compound  symmetry  system  functional  remark  result
Na2MgOF2  P4/nmm  -  ML-DFT-HSE06  -  predicted bandgap energy 4.54 eV
CrNiRuRh(010) surface  Pmmm  -  ML-DFT-r2SCAN  -  γ_surf 2.53 J/m2
GaSrBOx glass (Ga:Sr:B = 72:18:10)  -  -  ML-r²SCAN+rVV10  a learned potential made the glass  tensile modulus 83 GPa
film of a-B0.6Tm0.4O1.5 on 1L-MoS2  -  -  ML-r²SCAN with hybrid band edges  a learned potential made the glass; this method failed a lab check; 4f levels left out  conduction-band offset ΔEc (B0.6Tm0.4O1.5 relative to MoS2) 3.19 eV
Sb2TeS2  R3m  (11-20) surface, from the bulk band edges  ML-DFT-r2SCAN  -  ionization potential 5.05 eV
HgCrTeO6  P-3m1  -  ML-DFT-r2SCAN  -  predicted bandgap energy 0.55 eV
HgxMg1−xSe (x = 0.0625)/HgxZn1−xSe (x = 0.625), (001) orientation, at the in-plane lattice constant of InP  -  -  ML-HSE06+SOC  this method failed a lab check  electron barrier from Hg0.0625Mg0.9375Se into Hg0.625Zn0.375Se -1.45 eV
Cu5Zn4  I4/mmm  -  ML-DFT-r2SCAN  -  room-temperature resistivity 4.32 micro-ohm cm
Li2Hf2Zr9Pd4N6  Cm  -  ML-DFT-PBEsol  -  G 79 GPa
CsNaPrNbO5  P4/nmm  (001) surface, from the bulk band edges  ML-DFT-r2SCAN  4f levels left out  ionization potential 3.72 eV
amorphous Si47B41Ti12 oxide  -  -  ML-r²SCAN+rVV10  a learned potential made the glass  mass density 2.21 g/cm³
Sc2InO  P63/mmc  -  ML-DFT-r2SCAN  -  ΔHf -1.84 eV atom⁻¹
CsSm2AgSe4  Cmcm  -  ML-r²SCAN+rVV10  without LO-TO splitting  ω_max(Γ) 196 cm^-1
Cs2ZrCl6(111) on a Sb2Te3(0001) substrate  -  -  ML-r²SCAN+rVV10 with HSE06 band edges  -  hole barrier from Cs2ZrCl6 into Sb2Te3 -3.18 eV
Ba2SrMgTa2O9(0001) surface  P63/mmc  -  ML-DFT-r2SCAN  -  γ_surf 1.21 J/m2
Mg2Pd4Al3  C2/m  -  ML-DFT-r2SCAN  -  intraband plasma frequency 6.19 eV